# Output of a DFT surrogate for materials that may not exist (not calculations)

Calculations on NaAlO2 [P41212] with ML-r2SCAN meta-GGA yield a predicted E_gap of 4.5 eV. Calculations on Y6Cu2Mo3P4Ru15 [C2/m] with ML-r2SCAN meta-GGA yield a plasma frequency ωp of 2.4 eV. With ML-r2SCAN with HSE06's shift, we obtain for amorphous Si73Al27 oxynitride with 24% N (remark: a learned potential made the glass; this method failed a lab check) a predicted Tauc gap of 5.7 eV. Calculations on a-HfH (atomic ratio Hf:H = 65:35, 1.691 g/cc) with ML-r2SCAN meta-GGA (remark: a learned potential made the glass) yield a static relative permittivity of 15.